These calculated values have been blurred a little, so none is exact.

With exchange and correlation described by approximate r²SCAN, the migration barrier (in all three dimensions) for Vac_Ni-mediated Cr_Ni diffusion in fcc Ni (Fm-3m) is about 0.78 eV.
Note that the approximate HSE migration barrier (within the (0 0 1) plane) for C interstitial migration in bulk 2H-WS2 (P63/mmc, net charge 0) is 2.67 eV.
With exchange and correlation described by approximate HSE, the migration barrier (along [0 0 1]) for Br interstitial migration in polar orthorhombic HfO2 (Pca21, singly negative) (remark: In r2SCAN a form with the displaced host atom further from the guest, or the host further rearranged, lies up to 0.3 eV below the lowest compact form) is about 0.99 eV.
Turning to Zr interstitial migration in zircon-type HfSiO4 (I41/amd, net charge +4), the approximate r²SCAN migration barrier (along [0 0 1]) amounts to about 1.68 eV.
When Fe interstitial migration in monoclinic HfO2 (P21/c, triply positive, unpaired electrons: 3) (remark: If the spin changes on the way, to 5 unpaired electrons, the barrier in r2SCAN could be as low as 3.09 eV; If the spin changes on the way, to 5 unpaired electrons, the barrier in HSE06 could be as low as 2.86 eV) is treated with approximate r²SCAN, the migration barrier (in all three dimensions) is 3.38 eV.
Approximate r²SCAN migration barrier (in all three dimensions) for Vac_Mo-mediated Ni_Mo diffusion in bcc Mo (Im-3m): about 1.0 eV.
Our approximate HSE estimate of the migration barrier (within the (0 0 1) plane) for Vac_Y-mediated Ti_Y diffusion in rhombohedral YOF (R-3m, doubly negative) (remark: In r2SCAN the search met a form with two or more host atoms on other elements' sites, 2.3 eV under the path's top; The lowest form's or the saddle's largest moves, in the smaller cell and then in HSE06, add up to over 0.8 Å, so HSE06's value is less sure) is about 3.2 eV.
Note on Vac_N-mediated P_N diffusion in β-Si3N4 (P63/m, singly positive) (remark: At the highest saddle the closed shell isn't the lowest electronic state): migration barrier (along [0 0 1]) with approximate r²SCAN is about 4.7 eV.
Approximate r²SCAN migration barrier (in all three dimensions) for Zn interstitial migration in bixbyite Sc2O3 (Ia-3, net charge 0): 0.88 eV.
The entry for B migration by the interstitial mechanism in W (Im-3m, bcc) records the approximate r²SCAN migration barrier (in all three dimensions) as about 1.73 eV.
Evaluating the migration barrier (in all three dimensions) for In migration by the vacancy mechanism in AlAs (F-43m, zinc-blende, on Al's site, paired with a vacancy of Al, charge -3) with approximate r²SCAN gives 2.1 eV.
We consider O migration by the interstitial mechanism in Cu (Fm-3m, fcc), for which the approximate r²SCAN migration barrier (in all three dimensions) is about 0.9 eV.
The migration barrier (in all three dimensions) for Sn interstitial migration in corundum Al2O3 (R-3c, net charge 0) (remark: In r2SCAN a form with the displaced host atom further from the guest, or the host further rearranged, lies up to 0.4 eV below the lowest compact form), according to approximate r²SCAN, is 2.04 eV.
